In0.4375Al0.0625Ga0.5As/In0.125Al0.8125Ga0.0625Sb on InAs0.8125P0.1875(001); ML-HSE06 + spin-orbit coupling (remark: this method failed a lab check); electron barrier from the first layer into the second 1.10 eV
melt-quenched amorphous Te₂₉Ge₂₈Ga₂₅Si₁₈; ML-DFT (r2SCAN) (remark: a learned potential made the glass); static dielectric constant 19.1
Al₀.₅In₀.₅As/Ga₀.₁₂₅In₀.₈₇₅As heterojunction on InP(001); ML-HSE06 + spin-orbit coupling (remark: this method failed a lab check); hole barrier from the first layer into the second -0.38 eV
bilayer ClI; ML-r2SCAN+rVV10 (remark: this method failed a lab check); work of separation 0.229 J/m²
film of cubic BaZrO₃(100) on orthorhombic ZnSb(001); ML-r2SCAN+rVV10 with HSE06 band edges; valence offset (film less substrate) -2.43 eV
(111)-oriented triclinic Sc₆Ti₅B₂₀Mo₄ surface [P1]; ML-DFT (r2SCAN); surface energy 2.86 J/m2
hexagonal AlSb [P6₃mc], Cu atom occupying an Al lattice site; ML-hybrid DFT (HSE06) (remark: further charges may be stable); transition level above valence band (+1/0) 0.01 eV
double-layer Sn(NH)₂; ML-r2SCAN+rVV10 (remark: this method failed a lab check); work of separation 0.429 J/m²
triclinic TaP₃CS₄O₈ [P1̄]; ML-DFT (r2SCAN); static dielectric constant 5.73
melt-quenched amorphous Se₆₃As₃₂Sb₅; ML-r2SCAN+rVV10 (remark: a learned potential made the glass); formation energy -0.04 eV/atom
benitoite-type BaTiGe₃O₉, neutral Ba vacancy, Ba-rich growth conditions; ML-DFT (r2SCAN); formation energy 11.52 eV
amorphous Al₀.₆Ho₀.₄Se₁.₅/GaN heterojunction; ML-r2SCAN with hybrid band edges (remark: a learned potential made the glass; this method failed a lab check; 4f levels left out); electron barrier 1.45 eV